ML-r²SCAN, from the Fermi surface predicts that Ti3Hf2Ge4 in No. 14 has a mean plasma energy ħω_p of 2.8 eV.
ML-DFT-r2SCAN gives PdSnZnMnSr in No. 6 a ħω_p of 3.2 eV.
ML-r²SCAN, from the Fermi surface gives Al4Zr2C5 in No. 166 a mean plasma energy ħω_p of 2.3 eV.
ML-DFT-r2SCAN predicts that TcMg3C2N2 in No. 31 has a ħω_p of 2.0 eV.
ML-DFT-r2SCAN gives Zn3MgSr2 in No. 69 a ħω_p of 4.7 eV.
ML-r²SCAN+rVV10, from the Fermi surface gives AsTeSe3 in P21/m a mean plasma energy ħω_p of 2.2 eV.
ML-DFT-r2SCAN predicts that Au6Pd18Mg10Y2Ba3 in No. 13 has a ħω_p of 3.4 eV.
ML-DFT-r2SCAN gives In2PdBaGe in No. 107 a ħω_p of 4.6 eV.